compound & symmetry & theory & α$_{V}$/3 at 300 K [×10⁻⁶ K⁻¹] \\
\hline
Ba$_{6}$Sc$_{8}$PdW$_{2}$O$_{24}$ & C2/c, no. 15 & ML-r²SCAN & 9.0 \\